crystal; symmetry; case; theory; result
(2 0 -1)-oriented Sc2MnSi2 surface; C2/m, #12; -; ML-r2SCAN meta-GGA; work function Φ 3.18 eV
(2 1 1)-oriented CrPd15Sn4 surface; P4/mmm, #123; -; ML-RPBE; E_ad of N using RPBE 0.36 eV
Na5PuNbV2O12; P-1; -; ML-HSE06 hybrid DFT; ion-clamped dielectric constant 3.28
MgZn8P2Se6; Imm2; at 300 K; ML-r2SCAN meta-GGA; lattice contribution to thermal conductivity in the isotopically pure limit 8.8 W/mK